Approximate values from a learned model (not calculations)

ML-r2SCAN run on Ba3LaInO6 (R-3c) finished: low-frequency dielectric constant = 19.5
ML-r²SCAN and r²SCAN+rVV10 run on SbGeSe₂ (Pnma) finished: low-frequency dielectric constant = 27.1
ML-r2SCAN run on CdThTeO₆ (P-31c) finished: low-frequency dielectric constant = 15.3
ML-r2SCAN run on K₄Na₂Si₆O₁₅ (C2/c) finished: low-frequency dielectric constant = 6.03
ML-r2SCAN run on Rb₂SnGe₃O₉ (P6₃/m) finished: low-frequency dielectric constant = 7.8
ML-r2SCAN run on LaScO₂(O₂) (Cm) finished: low-frequency dielectric constant = 16.9
ML-r²SCANh run on Ti3Sn9Ge4O32 (P63/mmc) finished: low-frequency dielectric constant = 14.2
ML-r2SCAN run on calcium zinc nitride (Ca₅ZnN₄) (Pmmn) finished: low-frequency dielectric constant = 15.2